Within ML-DFT (r2SCAN), Zr₂N₂Po (Immm, no. 71) is found to have a me* of 0.50 mₑ.
GaMnSe₂ (P2₁/m, no. 11) was studied in ML-r2SCAN+rVV10, where its me* equals 0.73 mₑ.
Within ML-DFT (r2SCAN), Ba2NF (Fd-3m) is found to have a me* of 0.60 mₑ.
TcAl₂Rb₂K₃O₉ (C2/m, no. 12) was studied in ML-DFT (r2SCAN), where its me* equals 7.9 mₑ.
Bi₂NiMoHf₂ (I4̄2d, no. 122) was studied in ML-DFT (r2SCAN), where its me* equals 0.61 mₑ.
SnBeAsP (Cc, no. 9) was studied in ML-DFT (r2SCAN), where its me* equals 0.37 mₑ.
PtCa₂LiSrF₁₂ (Cm, no. 8) was studied in ML-DFT (r2SCAN), where its me* equals 22.9 mₑ.
Within ML-DFT (r2SCAN), Mo₂Li₃K₃P₂O₁₄ (P1̄, no. 2) is found to have a me* of 23.4 mₑ.
Zr₃O₃N₂ (C2/c, no. 15) was studied in ML-DFT (r2SCAN), where its me* equals 1.13 mₑ.
Within ML-DFT (r2SCAN), Bi₄SiTe₇ (P3̄m1, no. 164) is found to have a me* of 0.272 mₑ.
BiSnTe2F (C2/m) was studied in ML-r2SCAN+rVV10, where its me* equals 0.216 mₑ.
Within ML-r2SCAN+U, MoGa₂CaO₆ (P2₁, no. 4) is found to have a me* of 6.2 mₑ.